AlSb/InAs0.125P0.875 on InAs(001) by ML-HSE06 with spin–orbit coupling (remark: this method failed a lab check) -> electron barrier from the first layer into the second -1.0 eV
AlAs0.9375P0.0625/Cd0.5625Mg0.4375S0.9375Te0.0625 heterostructure (substrate: GaSb(001)) by ML-HSE06 with spin–orbit coupling (remark: this method failed a lab check) -> electron barrier from the first layer into the second -0.2 eV
In0.0625Al0.5Ga0.4375Sb/In0.25Al0.3125Ga0.4375Sb heterostructure (substrate: GaSb(110)) by ML-HSE06 with spin–orbit coupling (remark: this method failed a lab check) -> electron barrier from the first layer into the second -0.1 eV
ZnO/Al0.3125Ga0.6875N heterostructure (substrate: AlN(10−10)) by ML-HSE06 with spin–orbit coupling (remark: this method failed a lab check) -> electron barrier from the first layer into the second 0.8 eV
In0.4375Al0.5625As0.8125P0.1875/AlP0.4375Sb0.5625 heterostructure (substrate: GaP(001)) by ML-HSE06 with spin–orbit coupling (remark: this method failed a lab check) -> electron barrier from the first layer into the second -0.3 eV
AlAs/GaP heterostructure (substrate: GaAs(110)) by ML-HSE06 with spin–orbit coupling (remark: this method failed a lab check) -> electron barrier from the first layer into the second 0.0 eV
In0.25Ga0.75As/GaAs0.5625Sb0.4375 heterostructure (substrate: In0.25Ga0.75As(001)) by ML-HSE06 with spin–orbit coupling (remark: this method failed a lab check) -> electron barrier from the first layer into the second 0.4 eV
Al0.0625Ga0.9375As0.5Sb0.5/AlAs0.4375Sb0.5625 on InP(001) by ML-HSE06 with spin–orbit coupling (remark: this method failed a lab check) -> electron barrier from the first layer into the second 0.3 eV
InP0.8125Sb0.1875/Si0.625Ge0.375 on Ge(110) by ML-HSE06 with spin–orbit coupling (remark: this method failed a lab check) -> electron barrier from the first layer into the second 0.1 eV
In0.75Al0.25As/AlP heterostructure (substrate: GaAs(110)) by ML-HSE06 with spin–orbit coupling (remark: this method failed a lab check) -> electron barrier from the first layer into the second 0.1 eV
CdTe/Zn0.75Mg0.25Te on CdTe(110) by ML-HSE06 with spin–orbit coupling (remark: this method failed a lab check) -> electron barrier from the first layer into the second 0.3 eV
AlAs/Si0.1875Ge0.75Sn0.0625 heterostructure (substrate: Si(110)) by ML-HSE06 with spin–orbit coupling (remark: this method failed a lab check) -> electron barrier from the first layer into the second 0.0 eV
Al0.125Ga0.875As/In0.25Al0.25Ga0.5As0.3125P0.6875 on In0.125Ga0.875P(110) by ML-HSE06 with spin–orbit coupling (remark: this method failed a lab check) -> electron barrier from the first layer into the second -0.1 eV
In0.5625Al0.3125Ga0.125As/In0.0625Al0.9375P heterostructure (substrate: InP(001)) by ML-HSE06 with spin–orbit coupling (remark: this method failed a lab check) -> electron barrier from the first layer into the second 0.0 eV
In0.375Ga0.625As/AlAs0.75Sb0.25 heterostructure (substrate: InP(001)) by ML-HSE06 with spin–orbit coupling (remark: this method failed a lab check) -> electron barrier from the first layer into the second 0.7 eV
Al0.4375Ga0.5625Sb/In0.25Al0.25Ga0.5Sb heterostructure (substrate: CdSe0.75Te0.25(110)) by ML-HSE06 with spin–orbit coupling (remark: this method failed a lab check) -> electron barrier from the first layer into the second -0.1 eV
InAs0.3125P0.6875/AlAs0.625Sb0.375 heterostructure (substrate: GaSb(001)) by ML-HSE06 with spin–orbit coupling (remark: this method failed a lab check) -> electron barrier from the first layer into the second 0.7 eV
In0.4375Ga0.5625As0.25P0.75/Al0.625Ga0.375As0.4375P0.5625 heterostructure (substrate: GaAs(001)) by ML-HSE06 with spin–orbit coupling (remark: this method failed a lab check) -> electron barrier from the first layer into the second 0.0 eV
GaAs/In0.4375Al0.25Ga0.3125P heterostructure (substrate: GaAs0.25P0.75(110)) by ML-HSE06 with spin–orbit coupling (remark: this method failed a lab check) -> electron barrier from the first layer into the second -0.1 eV
Hg0.375Cd0.125Mg0.5Te/Hg0.375Cd0.625Se0.5625Te0.4375 heterostructure (substrate: CdTe(001)) by ML-HSE06 with spin–orbit coupling (remark: this method failed a lab check) -> electron barrier from the first layer into the second -0.8 eV
In0.25Al0.75N/Al0.5Ga0.5N heterostructure (substrate: Mg0.25Zn0.75O(0001)) by ML-HSE06 with spin–orbit coupling (remark: this method failed a lab check) -> electron barrier from the first layer into the second 0.4 eV
In0.25Ga0.75As0.3125P0.6875/GaAs0.75Sb0.25 heterostructure (substrate: GaAs0.625Sb0.375(110)) by ML-HSE06 with spin–orbit coupling (remark: this method failed a lab check) -> electron barrier from the first layer into the second 0.0 eV
In0.0625Ga0.9375As0.625Sb0.375/AlP heterostructure (substrate: GaAs(001)) by ML-HSE06 with spin–orbit coupling (remark: this method failed a lab check) -> electron barrier from the first layer into the second -0.4 eV
GaAs0.875P0.125/Si0.75Ge0.25 heterostructure (substrate: GaAs(001)) by ML-HSE06 with spin–orbit coupling (remark: this method failed a lab check) -> electron barrier from the first layer into the second -0.5 eV
InAs/Al0.9375Ga0.0625Sb on InP(001) by ML-HSE06 with spin–orbit coupling (remark: this method failed a lab check) -> electron barrier from the first layer into the second 1.0 eV
Si0.46875Ge0.53125/In0.25Al0.75P heterostructure (substrate: Ge(001)) by ML-HSE06 with spin–orbit coupling (remark: this method failed a lab check) -> electron barrier from the first layer into the second 0.1 eV
Si0.5625Ge0.4375/GaAs0.9375P0.0625 on Si(001) by ML-HSE06 with spin–orbit coupling (remark: this method failed a lab check) -> electron barrier from the first layer into the second 0.2 eV
Si0.71875Ge0.28125/Si0.03125Ge0.96875 heterostructure (substrate: Si0.25Ge0.75(001)) by ML-HSE06 with spin–orbit coupling (remark: this method failed a lab check) -> electron barrier from the first layer into the second 0.5 eV
InP/Hg0.5Cd0.5Se heterostructure (substrate: InP(001)) by ML-HSE06 with spin–orbit coupling (remark: this method failed a lab check) -> electron barrier from the first layer into the second -0.8 eV
InSb/Al0.3125Ga0.6875As0.9375Sb0.0625 heterostructure (substrate: InP(001)) by ML-HSE06 with spin–orbit coupling (remark: this method failed a lab check) -> electron barrier from the first layer into the second 0.1 eV
In0.125Al0.875P0.25Sb0.75/In0.625Ga0.375As0.5P0.5 on InP(001) by ML-HSE06 with spin–orbit coupling (remark: this method failed a lab check) -> electron barrier from the first layer into the second -0.7 eV
In0.3125Al0.625Ga0.0625As/ZnS0.1875Se0.8125 heterostructure (substrate: AlAs(001)) by ML-HSE06 with spin–orbit coupling (remark: this method failed a lab check) -> electron barrier from the first layer into the second -0.2 eV